Q: What does ML-r2SCAN+rVV10 with HSE06 band edges give for the Nb(110)–WO3(010) (monoclinic tungsten trioxide structure) interface?
A: The electron barrier height is -0.1 eV.

Q: What does ML-r2SCAN+rVV10 with HSE06 band edges give for Pd(001) on CaSnO3(001) (orthorhombic perovskite structure)?
A: The electron barrier height is 1.3 eV.

Task: estimate the ML-r2SCAN+rVV10 with HSE06 band edges result for the Cu(001)–Mg2SiO4(100) (olivine structure) interface.
Answer: electron barrier height 3.3 eV

Task: estimate the ML-r2SCAN+rVV10 with HSE06 band edges result for the Ga(010)–SnO(001) (litharge structure) interface.
Answer: electron barrier height -0.2 eV

Q: What does ML-r2SCAN+rVV10 with HSE06 band edges give for CuPd(110) on MoO3(100) (molybdite structure)?
A: The electron barrier height is 0.4 eV.

Q: What does ML-r2SCAN+rVV10 with HSE06 band edges give for the CoAl(110)–AlF3(10−10) (rhombohedral trifluoride structure) interface?
A: The electron barrier height is 2.8 eV.

Q: What does ML-r2SCAN+rVV10 with HSE06 band edges give for the Zn(0001)–CaSnO3(001) (orthorhombic perovskite structure) interface?
A: The electron barrier height is 0.6 eV.

Task: estimate the ML-r2SCAN+rVV10 with HSE06 band edges result for the CuPd(110)–ScN(001) (rock salt structure) interface.
Answer: electron barrier height 0.1 eV

Q: What does ML-r2SCAN+rVV10 with HSE06 band edges give for Sn(100) on ScPO4(100) (zircon structure)?
A: The electron barrier height is 2.0 eV.

Q: What does ML-r2SCAN+rVV10 with HSE06 band edges give for the Zr(0001)–Na2O(111) (antifluorite structure) interface?
A: The electron barrier height is 2.2 eV.

Task: estimate the ML-r2SCAN+rVV10 with HSE06 band edges result for the CuPd(110)–PbO(001) (litharge structure) interface.
Answer: electron barrier height 0.8 eV

Q: What does ML-r2SCAN+rVV10 with HSE06 band edges give for Re(0001) on LaOBr(001) (matlockite structure)?
A: The electron barrier height is 1.4 eV.

Task: estimate the ML-r2SCAN+rVV10 with HSE06 band edges result for the Ni(111)–KTaO3(110) (cubic perovskite structure) interface.
Answer: electron barrier height -0.2 eV

Task: estimate the ML-r2SCAN+rVV10 with HSE06 band edges result for the Os(0001)–Nb2O5(100) (B-type pentoxide structure) interface.
Answer: electron barrier height 0.9 eV

Q: What does ML-r2SCAN+rVV10 with HSE06 band edges give for the K(110)–HfGeO4(112) (scheelite structure) interface?
A: The electron barrier height is 2.1 eV.

Task: estimate the ML-r2SCAN+rVV10 with HSE06 band edges result for Ca(111) on Sr-ended SrSnO3(010) (orthorhombic perovskite structure).
Answer: electron barrier height -0.2 eV